Approximate values: calculated results with some random noise added.

Based on approximate HSE06, the binding energy (positive if they attract) (C_O(-2) + H_i(+1) → C_O–H_i(-1)) for the H-C pair (H_i–C_O) in m-hafnium dioxide is estimated at 1.66 eV.
Applied to La on Hf's site next to Nb on Hf's site in monoclinic HfO2 (P21/c), approximate PBE0 gives the binding energy (positive if they attract) (La_Hf(-1) + Nb_Hf(-1) → La_Hf–Nb_Hf(-2)) as -0.60 eV.
The approximate HSE06 data give the binding energy (positive if they attract) (Fermi level at mid-gap) for the H-Cl pair (H_i–Cl_O) in monoclinic gallia as about -0.83 eV.
The value we adopt for the approximate PBE0 binding energy (positive if they attract) (C_O(0) + Y_Hf(-1) → C_O–Y_Hf(-1)) of the Y-C pair (Y_Hf–C_O) in ferroelectric orthorhombic hafnium dioxide is -0.36 eV.
Approximate HSE06 predicts the binding energy (positive if they attract) (Si_Ga(+1) + Sn_In(+1) → Si_Ga–Sn_In(+2)) for Si on Ga's site next to Sn on In's site in CuAu-I ordered InGaAs2 (P-4m2, an ordered alloy) to be about -0.03 eV.
With exchange and correlation described by approximate PBE0, the binding energy (positive if they attract) (Lu_Hf(+1) + Sc_Hf(+1) → Lu_Hf–Sc_Hf(+2)) for the Sc-Lu pair (Sc_Hf–Lu_Hf) in m-hafnium dioxide (remark: the host may rearrange around Lu_Hf–Sc_Hf(+2); the host may rearrange around Sc_Hf(+1)) is 0.8 eV.
In the case of the O-S pair (O_i–S_O) in β-gallia (C2/m) (remark: S_O–O_i(+2) has rearranged away from the named sites), the binding energy (positive if they attract) (S_O(+2) + O_i(0) → S_O–O_i(+2)) from approximate HSE06 is about 2.71 eV.
The approximate PBE0 binding energy (positive if they attract) (O_N(-1) + O_N(0) → O_N–O_N(-1)) for the O-O pair (O_N–O_N) in hexagonal boron nitride is about 2.69 eV.
For the binding energy (positive if they attract) (Hf_Al(0) + Zr_Al(-1) → Hf_Al–Zr_Al(-1)) of the Zr-Hf pair (Zr_Al–Hf_Al) in AlN (aluminium nitride), approximate HSE06 yields about 1.69 eV.
Approximate HSE06 puts the binding energy (positive if they attract) (Si_Zn(+2) + Sn_Zn(+2) → Si_Zn–Sn_Zn(+4)) for the Sn-Si pair (Sn_Zn–Si_Zn) in ZnO (zinc monoxide) (remark: Si_Zn–Sn_Zn(+4) may not be converged) at -1.39 eV.
Here the binding energy (positive if they attract) (Ba_Hf(0) + La_Hf(-1) → Ba_Hf–La_Hf(-1)) for the La-Ba pair (La_Hf–Ba_Hf) in monoclinic hafnium dioxide (remark: the host may rearrange around Ba_Hf–La_Hf(-1); the host may rearrange around Ba_Hf(0)) is given by approximate HSE06 as 0.42 eV.
